Estimated by a model fitted to DFT

- Ba$_{3}$W$_{2}$O$_{9}$(11$\bar{2}$0) [R$\bar{3}$c]/beryllium silicon nitride (100) [Pna2$_{1}$]: ML-r2SCAN+rVV10 work of separation 1.8 J m⁻²
- NiMnSb(111) [F$\bar{4}$3m]/niobium-germanium(111) [Pm$\bar{3}$n]: ML-r2SCAN+rVV10 work of separation 3.68 J m⁻²
- Sr$_{3}$P$_{2}$O$_{8}$(0001) [R$\bar{3}$m]/SrIn$_{2}$P$_{2}$(0001) [P6$_{3}$/mmc]: ML-r2SCAN+rVV10 work of separation 0.33 J m⁻²
- barium bismuthate (010) [C2/m]/LiAlSi(110) [F$\bar{4}$3m]: ML-r2SCAN+rVV10 work of separation 2.77 J m⁻²
- LaMg(110) [Pm$\bar{3}$m]/BaCu$_{2}$O$_{2}$(001) [I4$_{1}$/amd]: ML-r2SCAN+rVV10 (remark: this method failed a lab check: work of separation) work of separation 2.1 J m⁻²
- Mo$_{3}$Ga(110) [Pm$\bar{3}$n]/carbon(0001) [P6$_{3}$/mmc]: ML-r2SCAN+rVV10 work of separation 1.04 J m⁻²
- dimolybdenum carbide (101) (ζ-Fe2N type) with a rhenium(0001) overlayer: ML-r2SCAN+rVV10 (remark: this method has passed no lab check, and failed one on pairs that react) work of separation 4.54 J m⁻²
- Pnma GdGaO3(110) on R-3m Sr3P2O8(0001): ML-r2SCAN+rVV10 work of separation 1.58 J m⁻²